Surrogate-model predictions

1. zinc-blende GaAs (space group F-43m), nearest-neighbor pair of Sn in place of one Ga atom and substitutional Ag on the Ga sublattice: estimated HSE06 complex binding energy with E_F at mid-gap 0.55 eV
2. 2H-MoS2 (space group P63/mmc), one Li atom in place of a host Mo atom adjacent to Se substituting for S: surrogate HSE06 binding energy (positive if they attract) (Li_Mo(-2) + Se_S(0) → Li_Mo–Se_S(-2)) 0.2 eV
3. β-Si3N4, Y on Si's site next to interstitial Mn: estimated HSE06 equilibrium binding energy at mid-gap 1.1 eV
4. monoclinic ZrO2, In_Zr substitution paired with a Ti_Zr substitution: ML-estimated HSE06 binding energy evaluated at the conduction band's bottom -0.23 eV
5. germanium, Li_i defect and a single Na interstitial on neighbouring sites: surrogate HSE06 fixed-charge binding energy (q = 0) 0.05 eV
6. monoclinic HfO2, C on Hf's site next to Mn on Hf's site: ML-predicted HSE06 reaction energy gain for C_Hf(+1) + Mn_Hf(+2) → C_Hf–Mn_Hf(+3) 0.58 eV
7. cubic Sc2O3, complex of P replacing an O atom and a Te_O substitution: ML-predicted HSE06 binding energy evaluated at mid-gap 1.4 eV
8. diamond cubic Si (space group Fd-3m), Be on Si's site next to Sc on Si's site: ML-predicted HSE06 binding energy for Be_Si(-2) + Sc_Si(+1) + 2 h⁺ → Be_Si–Sc_Si(+1) 1.83 eV
9. diamond, 1NN complex of the Ni_i defect with an extra Ni atom between lattice sites: ML-HSE06 complex binding energy for total charge -2 0.95 eV
10. sinoite (Si2N2O), complex of phosphorus at an oxygen site and sulfur on the nitrogen site: estimated HSE06 energy released by the reaction P_O(-1) + S_N(-1) → P_O–S_N(-2) -0.1 eV
11. zinc-blende InP (space group F-43m), nearest-neighbor pair of Zn replacing an In atom and Ca at an In site: ML-predicted HSE06 pair binding energy (Ca_In(-1) + Zn_In(-1) + h⁺ → Ca_In–Zn_In(-1)) 0.03 eV
12. B4 ZnO, La on Zn's site next to interstitial Cu: surrogate HSE06 binding energy associated with La_Zn(+1) + Cu_i(+2) → La_Zn–Cu_i(+3) -0.92 eV
13. anatase (TiO2), Ta on Ti's site next to interstitial Be: estimated HSE06 binding energy when E_F lies at mid-gap -0.26 eV
14. wurtzite GaN (space group P63mc), Ti_Ga substitutional defect in the first coordination shell of a single C atom replacing N: estimated HSE06 charge-conserving binding energy for C_N(0) + Ti_Ga(+1) → C_N–Ti_Ga(+1) 0.07 eV
15. Hf0.5Zr0.5O2 in hafnia's polar orthorhombic form, with Hf and Zr in alternate (001) planes, complex of the Y-on-Hf substitution and an empty Hf lattice site at nearest-neighbour separation: ML-predicted HSE06 association energy for Y_Hf(-1) + v_Hf(-1) → Y_Hf–v_Hf(-2) 0.08 eV
16. 4H-silicon carbide, interstitial vanadium atom next to a germanium-on-carbon substitution: estimated HSE binding energy of the complex ((Ge_C–vanadium_i)^{0} from Ge_C^{0} + vanadium_i^{0}, positive means attraction) 0.33 eV